Task: estimate the ML-DFT-r2SCAN result for Yb and Ni on each other's sites in YbNi2As2 (P4/nmm) (charge: 0).
Answer: formation energy of a pair of neighbouring anti-site defects 2.86 eV

Task: estimate the ML-DFT-r2SCAN result for a single Hg ↔ Ga site swap in Ga1 Hg2 In1 (#122) (charge: 0).
Answer: formation energy of a pair of neighbouring anti-site defects 0.03 eV

Task: estimate the ML-DFT-r2SCAN result for a single Pt ↔ Cu site swap in Cu1 Pt1 (#123) (charge: 0).
Answer: formation energy of a pair of neighbouring anti-site defects 0.74 eV

Q: What does ML-DFT-r2SCAN give for a single Al ↔ Ga site swap in Al3 As10 Ga1 Gd2 Zn6 (#4) (charge: 0)?
A: The formation energy of a pair of neighbouring anti-site defects is -0.08 eV.

Task: estimate the ML-DFT-r2SCAN result for a single Ga ↔ Ta site swap in cubic double perovskite Sr2GaTaO6 (charge: 0).
Answer: formation energy of a pair of neighbouring anti-site defects 0.96 eV

Q: What does ML-DFT-r2SCAN give for a single Ca ↔ Zr site swap in Ca1 N2 Zr1 (#59) (charge: 0)?
A: The formation energy of a pair of neighbouring anti-site defects is 1.27 eV.

Task: estimate the ML-r2SCAN+rVV10 result for Bi and Zn on each other's sites in ZrZnBi2 (P2/m) (charge: 0).
Answer: formation energy of a pair of neighbouring anti-site defects 1.61 eV

Q: What does ML-DFT-r2SCAN give for a single La ↔ Ag site swap in Ag1 La4 (#139) (charge: 0)?
A: The formation energy of a pair of neighbouring anti-site defects is 1.15 eV.

Task: estimate the ML-DFT-r2SCAN result for Pu and Si on each other's sites in Pu3Si2 (Pbam) (charge: 0).
Answer: formation energy of a pair of neighbouring anti-site defects 2.97 eV

Q: What does ML-DFT-r2SCAN give for Pd and Ga on each other's sites in Ba8Sr4Ga9Cu2Pd (P21/c) (charge: 0)?
A: The formation energy of a pair of neighbouring anti-site defects is 0.28 eV.

Task: estimate the ML-DFT-r2SCAN result for a single Nd ↔ Al site swap in Al1 Nd1 O3 (#74) (charge: 0).
Answer: formation energy of a pair of neighbouring anti-site defects 7.21 eV

Q: What does ML-r2SCAN+rVV10 give for a single P ↔ As site swap in As1 Ba1 Cd2 P1 (#156) (charge: 0)?
A: The formation energy of a pair of neighbouring anti-site defects is 0.09 eV.

Q: What does ML-DFT-r2SCAN give for Pt and Sc on each other's sites in ScPt (Cmcm) (charge: 0)?
A: The formation energy of a pair of neighbouring anti-site defects is 4.19 eV.

Q: What does ML-r2SCAN+rVV10 give for Pd and Y on each other's sites in YMg6Pd8 (R-3) (charge: 0)?
A: The formation energy of a pair of neighbouring anti-site defects is 2.12 eV.

Q: What does ML-DFT-r2SCAN give for a single Ni ↔ Ge site swap in Ge1 Ni2 Sc1 (#62) (charge: 0)?
A: The formation energy of a pair of neighbouring anti-site defects is 1.59 eV.

Q: What does ML-DFT-r2SCAN give for a single In ↔ Mg site swap in Ag1 In1 Mg2 S4 (#121) (charge: 0)?
A: The formation energy of a pair of neighbouring anti-site defects is 0.31 eV.

Task: estimate the ML-DFT-r2SCAN result for a single K ↔ Sm site swap in K3 Sb2 Sm1 (#139) (charge: 0).
Answer: formation energy of a pair of neighbouring anti-site defects 0.83 eV

Q: What does ML-r2SCAN+rVV10 give for a single Au ↔ Ag site swap in Ag1 Au31 S16 (#166) (charge: 0)?
A: The formation energy of a pair of neighbouring anti-site defects is 0.37 eV.

Task: estimate the ML-DFT-r2SCAN result for a single Al ↔ Ti site swap in Al1 Co2 Ti1 (#225) (charge: 0).
Answer: formation energy of a pair of neighbouring anti-site defects 1.52 eV

Q: What does ML-DFT-r2SCAN give for Rh and Hf on each other's sites in HfRh6Sb (P4/mmm) (charge: 0)?
A: The formation energy of a pair of neighbouring anti-site defects is 1.18 eV.

Task: estimate the ML-DFT-r2SCAN result for a single V ↔ Hg site swap in Ce1 Hg1 O8 V2 (#119) (charge: 0).
Answer: formation energy of a pair of neighbouring anti-site defects 3.23 eV

Task: estimate the ML-DFT-r2SCAN result for a single Zn ↔ Sb site swap in Nd1 O1 Sb1 Zn1 (#129) (charge: 0).
Answer: formation energy of a pair of neighbouring anti-site defects 2.99 eV

Q: What does ML-DFT-r2SCAN give for a single Zr ↔ Gd site swap in Gd6 O12 Zr1 (#148) (charge: 0)?
A: The formation energy of a pair of neighbouring anti-site defects is 0.16 eV.

Task: estimate the ML-DFT-r2SCAN result for Mo and Ti on each other's sites in Ti2MoC (R-3m) (charge: 0).
Answer: formation energy of a pair of neighbouring anti-site defects 0.28 eV

Task: estimate the ML-DFT-r2SCAN result for O and Zr on each other's sites in ZrO (P4/nmm) (charge: 0).
Answer: formation energy of a pair of neighbouring anti-site defects 5.59 eV

Task: estimate the ML-DFT-r2SCAN result for Si and Sc on each other's sites in TiScSi (P-62m) (charge: 0).
Answer: formation energy of a pair of neighbouring anti-site defects 3.84 eV

Task: estimate the ML-DFT-r2SCAN result for a single Sb ↔ Hf site swap in Hf2 Sb1 (#129) (charge: 0).
Answer: formation energy of a pair of neighbouring anti-site defects 2.97 eV

Q: What does ML-DFT-r2SCAN give for a single Sc ↔ Zn site swap in Sc1 Y3 Zn2 (#123) (charge: 0)?
A: The formation energy of a pair of neighbouring anti-site defects is 0.97 eV.

Task: estimate the ML-DFT-r2SCAN result for a single Sr ↔ Hf site swap in orthorhombic SrHfO3 (#62) (charge: 0).
Answer: formation energy of a pair of neighbouring anti-site defects 4.15 eV

Task: estimate the ML-r2SCAN+rVV10 result for Y and Se on each other's sites in Y2Se (P-3m1) (charge: 0).
Answer: formation energy of a pair of neighbouring anti-site defects 5.05 eV

Q: What does ML-DFT-r2SCAN give for H and N on each other's sites in C32H24N2O2 (P-1) (charge: 0)?
A: The formation energy of a pair of neighbouring anti-site defects is 1.23 eV.

Q: What does ML-r2SCAN+rVV10 give for a single In ↔ Te site swap in In2 Te3 (#14) (charge: 0)?
A: The formation energy of a pair of neighbouring anti-site defects is 2.16 eV.